Estimates for ideal, clean interfaces

When a tetragonal RuIn₃(101)/monoclinic HfO₂(10-1) stack is calculated with estimated r²SCAN+rVV10, the work of interfacial separation is 1.12 J/m^2.